Estimated by a model fitted to DFT

α-quartz SiO2, Hf substituting for Si immediately neighbouring S at a site normally held by O by ML-HSE06 (remark: shallow levels aren't counted) => +1/0 ionization level above the VBM 2.15 eV
zinc-blende GaAs (F-43m), As on the Ga site paired with a vacancy on the As site by ML-predicted HSE06 (remark: shallow levels aren't counted) => E(+1/0) − E_VBM 0.9 eV
beta-Ga2O3, Ca on Ga's site next to a vacancy of Ga by ML-predicted HSE06 => neutral complex dissociation energy 1.84 eV
3C-SiC (F-43m), S on the C sublattice and the Zn-on-Si substitution on neighbouring sites by surrogate HSE06 => binding energy (Fermi level at the conduction band's bottom) 2.67 eV